# Neural-network predictions for possibly hypothetical materials

ML-r2SCAN+rVV10 run on Ho4Te2SeS3 (space group I-4) (remark: 4f levels left out) finished: estimated electronic band gap = 1.42 eV
ML-r2SCAN+rVV10 run on amorphous 21.2In2O3–35.2WO3–31.5ZnO–12.1SnO2 (mol%) (remark: a learned potential made the glass) finished: material density = 6.61 g cm⁻³
ML-PBEsol run on Rb3Cd7 (space group Cmmm) finished: resistivity ρ at 300 K = 66 uOhm cm
ML-r2SCAN run on Co3Mn on Al2O3 (remark: a learned potential made the glass; this method failed a lab check) finished: effective work function = 4.39 eV
ML-HSE06+SOC run on interface of InxGa1−xAs (x = 0.9375) with CdS1−xSex (x = 0.875), (110) orientation, at the in-plane lattice constant of In0.5625Ga0.4375P (remark: this method failed a lab check) finished: barrier height for holes going from In0.9375Ga0.0625As to CdS0.125Se0.875 = 0.96 eV
ML-r2SCAN+rVV10 run on MgSiN2(010) [Pna2_1]/LaSF(001) [P4/nmm] (remark: this method failed a lab check) finished: work of separation (WoS) = 1.32 J/m^2
ML-r2SCAN run on KPrO2 (space group R-3m), Pr and K on each other's sites, charge: 0 finished: formation energy of a close antisite pair = 1.87 eV
ML-r2SCAN+rVV10 run on TlAgThS3 (space group Cmcm) finished: estimated electronic band gap = 2.32 eV
ML-r2SCAN with HSE06 band edges run on LaGa2 on Ge(001) (remark: this method failed a lab check) finished: Schottky barrier Φ_n = 0.29 eV
ML-r2SCAN run on Bi24V2O41 (space group P222) finished: shear elastic modulus = 30.4 GPa
ML-r2SCAN+U run on Ca2VCd2WO6 (space group Pbcn) finished: formation energy per atom = -2.25 eV/atom
ML-r2SCAN+rVV10 run on ML PtS2/Ni(100) interface finished: unrelaxed work of adhesion = 2.09 J/m^2